Estimates, from a fitted model

For each compound: ML-estimated Young's modulus [GPa]; ML-estimated Debye characteristic temperature [kelvins]; ML-estimated thermal conductivity [W/(cm K)]; ML-estimated formation enthalpy [eV/atom]
YCrGe is 130, 328, 0.0476, -0.60
TiZrInN is 210, 434, 0.194, -1.2
Rh3C2 is 200, 393, 0.177, 0.04
Li3ZnBiTe4 is 31, 173, 0.0075, -0.69
ZrMnGe2 is 190, 407, 0.055, -0.58
Sr0.08Ca0.92Cu3Ti4O12 is 270, 637, 0.0315, -2.6
La3CuC is 60, 200, 0.0354, -0.25
Ca0.4Sr0.6Co1.92As2 is 100, 270, 0.123, -0.63
Ba0.92Ru4Sb9.5Si2.5 (Im-3) is 140, 283, 0.0223, -0.37
Mn1.4Nb1.6 is 220, 422, 0.344, -0.14
Al2FeSiO6 is 220, 708, 0.0481, -3.0
HfCoGe is 230, 351, 0.054, -0.71
Pt2ClS is 45, 155, 0.057, -0.36
CsLi2 is 5.7, 114, 0.145, 0.02
Ti1.1Yb0.9Ga2O7 is 200, 501, 0.0323, -2.9
ZrRu7O16 is 230, 537, 0.081, -1.4